Formula; Space group; Case; Functional; Result
monoclinic C4H12Br4HfS2; P2_1/c; -; ML-r²SCAN+rVV10; gap to the next-higher conduction band 0.00 eV
orthorhombic H1 O8 Si3 Yb1; Ama2; temp. 300 K; ML-DFT-r2SCAN; lattice thermal conductivity along [001] 2.30 W m-1 K-1
C26H20S2O8; P-1; -; ML-DFT-HSE06; estimated direct band gap 3.66 eV
tetragonal Ag5 Al4 Cr1 Cu5 Ti1; P4/m; -; ML-DFT-r2SCAN; interband imaginary permittivity ε″ at 1.25 eV 37.1
TbSmSc2Cu2N2; C2/m; -; ML-DFT-r2SCAN; Poisson ratio (ν) 0.301
monoclinic Ge5 Na6 Pt2 S6 Se4; Cc; -; ML-r²SCAN+rVV10; c-axis hole mass m_h,c 1.20 m_e
tetragonal ordered In0.25Ga0.75P; I-42m; -; ML-DFT-r2SCAN; strongest infrared line wavenumber 340 cm^-1
orthorhombic Mg2 S4 Sn1; Ama2; -; ML-r²SCAN+rVV10 and r²SCAN; highest polar LO phonon frequency 419 cm^-1
BaSiO3(001) grown on Ga2Te5(101); -; -; ML-r²SCAN+rVV10 with HSE06 band edges; electron barrier from Ga2Te5 into BaSiO3 2.47 eV
rhombohedral Cu1 Ga1 Ru2 Sc4; R-3m; -; ML-DFT-r2SCAN; density 6.32 g cm⁻³
hexagonal Pt1 Ta1 Zn1; P-62m; -; ML-DFT-r2SCAN; lowest plasmon excitation energy 15.1 eV
orthorhombic Ir2 Ni1 Pd5; Pbam; -; ML-DFT-r2SCAN; maximum plasma frequency 4.47 eV
monoclinic Fe1 Ge4 La2 Pt3; P2_1/m; -; ML-DFT-r2SCAN; ρλ along the worst axis 68 ×10⁻¹⁶ Ω m²
triclinic Ge2 Mo1 Zn3 Zr3; P-1; -; ML-DFT-r2SCAN; interband imaginary permittivity ε″ at 3 eV 17.7
orthorhombic As1 Se4 Y5; Immm; -; ML-DFT-r2SCAN; interband imaginary permittivity ε″ at 1 eV 1.91
tetragonal Pd2 Sr1 Ti1; P4/mmm; -; ML-DFT-r2SCAN; DOS(E_F) 0.74 per eV per atom
orthorhombic Ba1 Ni1 O4 Sr2; Cmcm; -; ML-r²SCAN+SOC; conduction-band spin-splitting constant α 0.0000 eV Å
HfLi6Si6; P6/mmm; -; ML-DFT-r2SCAN; ρλ along the most favorable axis 14.9 ×10⁻¹⁶ Ω m²
triclinic Al3 C3 Ca3 N5 Si3; P-1; -; ML-r²SCAN shifted to the HSE06 gap; index of refraction n for 589 nm light 2.37
tetragonal Al1 Bi2 Sn1; I-42d; (110) surface plane; ML-r²SCAN+rVV10; direction-averaged surface stress (tensile positive) 0.58 N/m
Ba2Mo2C3; C2/m; -; ML-DFT-r2SCAN; R(650 nm) 40.1 %
Fdd2 PtF4(100) on P43212 Cu2S(100); -; -; ML-r²SCAN+rVV10 with HSE06 band edges; electron barrier from Cu2S into PtF4 0.35 eV
Na2FeP2O7; P-1; -; ML-r²SCAN+U shifted to the HSE06 gap; direct absorption onset at α = 10 μm⁻¹ 6.88 eV
LiCuGe2Rh2O8; Imma; -; ML-DFT-r2SCAN; gap to the next-higher conduction band 0.22 eV
orthorhombic Ag1 Al1 S1 Se1; Pna2_1; -; ML-r²SCAN+rVV10; pressure coefficient of the band gap dE_g/dP 53 meV/GPa
monoclinic Br1 Cl1 K1; C2/m; -; ML-DFT-r2SCAN; band gap E_g neglecting spin-orbit coupling (r2SCAN) 2.51 eV
trigonal As1 F6 Ga1 Mg1; P-31c; -; ML-DFT-HSE06; below-gap reflectance 0.0492
tetragonal Pb5 Ru1 Sc1; P4/mmm; -; ML-DFT-r2SCAN; reflectivity at the dip 55.5 %
VTaLi4; P4/mmm; -; ML-DFT-r2SCAN; 66 component of the elastic stiffness tensor in Voigt notation 18.8 GPa
hexagonal La5 Pt4 Sc1; P6_3/m; -; ML-DFT-r2SCAN; 44 component of the elastic stiffness tensor in Voigt notation 16.9 GPa
rhombohedral Ba1 Cl6 Li3 Na1; R-3c; temp. 300 K; ML-r²SCAN+U+rVV10; coherence contribution to lattice thermal conductivity in percent 36.9
V3MoB4; Imm2; -; ML-DFT-r2SCAN; Debye velocity 6.70 km/s